Machine-learning estimates, not calculations

crystal	method	remark	work of separation [J/m²]
Pm-3m BaSnO3(110) on R-3c Ba3W2O9(01-12)	ML-r²SCAN+rVV10	-	1.12
YAg (100) on a Dy (0001) substrate	ML-r²SCAN+rVV10	-	2.31
Pm-3m NdZn(110) on R-3m RbErO2(10-14)	ML-r²SCAN+rVV10	this method failed a lab check: work of separation	1.2
OsP2 (010) on an AlPO4 (0001) substrate	ML-r²SCAN+rVV10	-	1.19
SrSn2As2 (0001) on a hexagonal ZnS (0001)A [4H polytype] substrate	ML-r²SCAN+rVV10	this method failed a lab check: work of separation	0.66
TiTe2 (0001) on a Bi (01-12) substrate	ML-r²SCAN+rVV10	-	0.37
Pm-3m SmRh(111) on Pmmn Cu3Al(001)	ML-r²SCAN+rVV10	-	3.29
NiB (010) on a Mn2Au (001) substrate	ML-r²SCAN+rVV10	-	3.13
Mo2GaC (10-10) on a CdTe (110) substrate	ML-r²SCAN+rVV10	this method failed a lab check: work of separation	0.72
Sr (111) on cubic perovskite-structured SrVO3 (110)	ML-r²SCAN+rVV10	this method has passed no lab check, and failed one on pairs that react	1.51
SnSe2 (0001) on a SnTe (100) substrate	ML-r²SCAN+rVV10	-	0.35
P63/mmc Be(10-10) on R-3m PdCoO2(0001)	ML-r²SCAN+rVV10	-	5.45
Sr (111) on rock salt-structured LiF (001)	ML-r²SCAN+rVV10	this method failed a lab check: a work of adhesion's change between two substrates	0.24
P-3m1 MgBr2(0001) on Pnma BaI2(001)	ML-r²SCAN+rVV10	-	0.16
Ir2Si (010) on a ScB12 (100) substrate	ML-r²SCAN+rVV10	-	3.89
monoclinic MoO2 (100) on a CaPdF6 (01-12) substrate	ML-r²SCAN+rVV10	this method failed a lab check: work of separation	2.57
Mg(0001) on TaN-ended TaN(11−21) (ε-TaN structure)	ML-r²SCAN+rVV10	this method has passed no lab check, and failed one on pairs that react	2.35
R3m NiS(11-20) on I4/mcm TiSb2(110)	ML-r²SCAN+rVV10	-	1.83
Mg (10-10) on a Ta3AlC2 (0001) substrate	ML-r²SCAN+rVV10	-	3.31
MgAg (110) on a Cu2S (101) substrate	ML-r²SCAN+rVV10	this method failed a lab check: work of separation	1.15
Cu3Au (100) on a Hf2Si (211) substrate	ML-r²SCAN+rVV10	-	3.72
TiW (111) [bcc (111)] on a Sc2C (0001) substrate	ML-r²SCAN+rVV10	-	3.03
Li (110) on a ThN (110) substrate	ML-r²SCAN+rVV10	-	1.53
Sn (100) on a Cu2ZnGeSe4 (001) substrate	ML-r²SCAN+rVV10	this method failed a lab check: work of separation	0.67